These calculated values have been blurred a little, so none is exact.

For P migration by the interstitial mechanism in GaAs (F-43m, zinc-blende, charge +1), the approximate HSE migration barrier in all three dimensions is 0.62 eV.
Checked the approximate HSE (0/+1) donor level above the valence band for the complex formed by substitutional Pt and an interstitial O atom in diamond cubic Si and got 0.0 eV.
For reference, the approximate HSE dopant segregation energy (interface minus Si bulk) for the H interstitial at the interface between the Si layer and the underlying Si0.75Ge0.25(001) (1.66×10¹⁴ per cm²) (remark: the alloy is an ordered stand-in) is about -0.01 eV.
The approximate HSE06 + spin-orbit coupling result for the hole barrier from In0.875Al0.125As into InAs0.125P0.875 of an InxAl1−xAs (x = 0.875)/InAs1−xPx (x = 0.875) heterostructure, strained to InAs0.125P0.875 (110) is 0.5 eV.
